InVPd3 (Ibca, No. 73); ML-HSE06; magnetisation μ0M: 0.00 T
NiRhRuPt (P4mm, No. 99); ML-r2SCAN; density ρ: 14 g/cm3
Ba3TiVO7 (P-1); ML-r2SCAN+U and PBEsol+U; electronic polarisability: 26 Å³ per formula unit
Hf2Ti2Sb2PdO12 (P-3m1, No. 164); ML-r2SCAN; mh* (DOS): 5 m_e
SrYAl2Ge2 (P-3m1); ML-r2SCAN; transverse sound velocity: 3.2 km s⁻¹
Y3AuSnS7 (P6_3, No. 173), neutral gold monovacancy, at the Au-rich extreme; ML-r2SCAN; unrelaxed formation energy E_f: 1.4 eV
K3TlCe2O6 (C2/m, No. 12); ML-r2SCAN+rVV10 shifted to the HSE06 gap; photon energy at which the direct absorption coefficient reaches 10 μm⁻¹: 3.5 eV
NdTaSi2 (P21/m); ML-r2SCAN; ε2^inter(1.25 eV): 27
LaZn2Ga (P6_3/mmc, No. 194); ML-r2SCAN; ε2^inter(2 eV): 27
cubic SrF2(110)/cubic NaCl(110); ML-r2SCAN+rVV10; interface dipole potential step ΔV: -1.2 eV
RaAs8 (P-1, No. 2), (10-2) surface; ML-r2SCAN+rVV10; predicted surface band gap: 0.4 eV
Ba3CoN3 (P6_3/m, No. 176); ML-r2SCAN; spacing between the uppermost valence band and the next one of like spin: 0.02 eV
Ba3Cs2Fe2O5Se2 (I4/mmm, No. 139); ML-r2SCAN; effective hole mass parallel to the ab plane: 1.0 m_e
KH7C4O6 (Cc, No. 9); ML-r2SCAN + SOC; spin-orbit-induced spin splitting in the conduction band: 0 meV
Li3RuO4 (P2/c); ML-r2SCAN; paramagnetic Curie temperature θp: -168 K
Fe(110)–Ta2C(01−12) interface; ML-r2SCAN+rVV10; interface spacing: 1.8 Å